Rough figures, taken from calculations and perturbed at random

compound	space group	system	method	remark	result
HfO2	Pca21	Sc on Hf's site next to Ta on Hf's site	approximate HSE06	some electrons of Sc_Hf–Ta_Hf(-8) may be the host's own; Sc_Hf–Ta_Hf(-8) may not be converged; some electrons of Ta_Hf(-5) may be the host's own; Ta_Hf(-5) may not be converged	E_b (Sc_Hf[-1] + Ta_Hf[-5] + 2 e⁻ → (Sc_Hf-Ta_Hf)[-8], energy released on pairing) -0.51 eV
alpha-aluminum(III) oxide	-	Zn–Zr complex (Zn_Al–Zr_Al)	approximate HSE06	-	E_b (Zn_Al[0] + Zr_Al[+1] → (Zn_Al-Zr_Al)[+1], energy released on pairing) -0.04 eV
4H-carborundum	No. 186	Mg–Ti complex (Mg_Si–Ti_Si)	approximate HSE06	-	E_b (E_F = E_v + E_g/2, energy released on pairing) 0.28 eV